ML-DFT-PBEsol predicts that Mg₂₃Ni₂₄GaO₇₂ [P1] has a predicted bandgap of 0.07 eV. ML-DFT (r2SCAN) predicts that BaZn₃Pb₂O₈ [Pm] has a predicted bandgap of 0.70 eV. ML-r2SCAN+rVV10 predicts that Hf2VTe4 [C2/m] has a predicted bandgap of 0.00 eV. ML-r2SCAN+rVV10 predicts that NaLiZnS₂ [I4̄m2] has a predicted bandgap of 2.86 eV. ML-DFT (r2SCAN) predicts that Ba₂GaO₃F [P4/nmm] has a predicted bandgap of 2.81 eV. ML-r2SCAN+rVV10 predicts that C₁₀H₁₈In₄O₂ [P2₁2₁2] has a predicted bandgap of 2.75 eV. ML-DFT (r2SCAN) gives Cd₃GaNiHg₃Rh₅ [Amm2] a predicted bandgap of 0.00 eV. ML-DFT (r2SCAN) predicts that SrCa₈ [P2₁/c] has a predicted bandgap of 0.00 eV.